These calculated values have been blurred a little, so none is exact

Q: What does approximate HSE06 hybrid DFT give for a lanthanum–oxygen divacancy (VLa–VO) in hexagonal La2O3 (remark: the host may rearrange around v_La–v_O(+1))?
A: The transition level above valence band (+1/-1) is 1.58 eV.